Crystal & Method & Remark & Static dielectric constant \\
\hline
a-MoCNH (atomic ratio Mo:C:N:H = 39:11:7:43, 1.809 g/cm3) & ML-r2SCAN & a learned potential made the glass & 13.2 \\
amorphous As73Fe27 oxide & ML-r2SCAN & a learned potential made the glass & 9.2 \\
a-P–Mg–O (19.7 at.% P, 15.5 at.% Mg and 64.8 at.% O) & ML-r2SCAN & a learned potential made the glass & 5.99 \\
a-B–Pb–O (23.8 at.% B, 20.3 at.% Pb and 55.9 at.% O) & ML-r2SCAN & a learned potential made the glass & 13.7 \\
a-In–Hf–Bi–O (22.9 at.% In, 9.5 at.% Hf, 5.7 at.% Bi and 61.9 at.% O) & ML-r2SCAN & a learned potential made the glass & 19.3 \\
a-Si–La–Ta–O (22.9 at.% Si, 10.1 at.% La, 1.7 at.% Ta and 65.3 at.% O) & ML-r2SCAN & a learned potential made the glass & 9.5 \\
a-Si–Al–Ba–O–N (24.4 at.% Si, 9.8 at.% Al, 6.5 at.% Ba, 38 at.% O and 21.4 at.% N) & ML-r2SCAN & a learned potential made the glass & 8.6 \\
amorphous Al65Si35 oxynitride with 41% N & ML-r2SCAN & a learned potential made the glass & 8.5 \\
a-ZnTeSe (atomic ratio Zn:Te:Se = 15:19:66) & ML-r2SCAN & a learned potential made the glass & 15.9 \\
a-La–Hf–Zr–O (17.4 at.% La, 10.5 at.% Hf, 8.3 at.% Zr and 63.8 at.% O) & ML-r2SCAN & a learned potential made the glass & 23.4 \\
amorphous Zr86Hf14 oxide & ML-r2SCAN & a learned potential made the glass & 23.7 \\
a-Si–Ge–Zr–O (27 at.% Si, 4.7 at.% Ge, 1.7 at.% Zr and 66.7 at.% O) & ML-r2SCAN & a learned potential made the glass & 4.31 \\
a-SiAsTe (atomic ratio Si:As:Te = 43:15:42) & ML-r2SCAN & a learned potential made the glass & 12.4 \\
a-Nb–Sn–O–N (23.7 at.% Nb, 8.3 at.% Sn, 52.4 at.% O and 15.6 at.% N) & ML-r2SCAN & a learned potential made the glass & 25.8 \\
amorphous N69Sc13C18 at 2.818 g/cm³ & ML-r2SCAN & a learned potential made the glass & 13.7 \\
a-Bi–Ti–O (24.7 at.% Bi, 12.7 at.% Ti and 62.5 at.% O) & ML-r2SCAN & a learned potential made the glass & 29.1 \\
a-Zn–Ge–Sn–O (32.7 at.% Zn, 8 at.% Ge, 3.5 at.% Sn and 55.8 at.% O) & ML-r2SCAN & a learned potential made the glass & 12.2 \\
a-Ti–Ge–Bi–O (13.6 at.% Ti, 11.9 at.% Ge, 9.4 at.% Bi and 65.1 at.% O) & ML-r2SCAN & a learned potential made the glass & 18.8 \\
a-Y–Zr–Hf–O (14.7 at.% Y, 10.7 at.% Zr, 10.4 at.% Hf and 64.2 at.% O) & ML-r2SCAN & a learned potential made the glass & 20.7 \\
a-Ta–Sr–Zr–B–O (17.2 at.% Ta, 5.6 at.% Sr, 5.6 at.% Zr, 4.6 at.% B and 66.9 at.% O) & ML-r2SCAN & a learned potential made the glass & 16.1 \\
amorphous Mo78Li22 oxide & ML-r2SCAN & a learned potential made the glass & 12.5 \\
a-SiC:H (11 at.% Si, 43 at.% C and 46 at.% H, 1.887 g/cm3) & ML-r2SCAN & a learned potential made the glass & 5.36 \\
amorphous Ge53Sb20Se27 & ML-r2SCAN & a learned potential made the glass & 26.0 \\
a-Zn–Sn–In–O (22.1 at.% Zn, 17.6 at.% Sn, 1.2 at.% In and 59.1 at.% O) & ML-r2SCAN & a learned potential made the glass & 14.6 \\
a-Si–Sc–O–N (33 at.% Si, 7.2 at.% Sc, 25.7 at.% O and 34.1 at.% N) & ML-r2SCAN & a learned potential made the glass & 9.0 \\
amorphous B59Fe41 oxynitride with 19% N & ML-r2SCAN & a learned potential made the glass & 7.9 \\
a-Si–Al–O–N (25.3 at.% Si, 14.2 at.% Al, 37.5 at.% O and 23 at.% N) & ML-r2SCAN & a learned potential made the glass & 7.17 \\
a-Sn–In–Zn–Ga–O (14 at.% Sn, 12.5 at.% In, 9 at.% Zn, 3.5 at.% Ga and 61 at.% O) & ML-r2SCAN & a learned potential made the glass & 15.0 \\
a-Si–Zr–B–O–N (25.8 at.% Si, 5.9 at.% Zr, 2.8 at.% B, 61.6 at.% O and 3.9 at.% N) & ML-r2SCAN & a learned potential made the glass & 5.50 \\
a-In–Ti–O–N (44.1 at.% In, 1.4 at.% Ti, 25.6 at.% O and 28.9 at.% N) & ML-r2SCAN & a learned potential made the glass & 19.9 \\
amorphous Sn49Ge28Ni19Al4 oxide & ML-r2SCAN & a learned potential made the glass & 12.4 \\
a-Al–Hf–Zr–O (16.2 at.% Al, 13.3 at.% Hf, 6.5 at.% Zr and 64 at.% O) & ML-r2SCAN & a learned potential made the glass & 15.4 \\